Neural-network predictions for materials that may not exist (not simulated directly)

ML-r2SCAN+U run on Mo₂FeCr₅RaO₂₀ [C2/c] finished: average electron effective mass = 8.0 mₑ
ML-r²SCAN run on RaLaAlO4 [I4mm] finished: average electron effective mass = 0.62 mₑ